## monoclinic HSSc (Cc), V_S defect, in the growth that favours it most
ML-r2SCAN with HSE06 band edges results
remark: further charges may be stable
defect formation enthalpy with the Fermi energy at midgap: 1.3 eV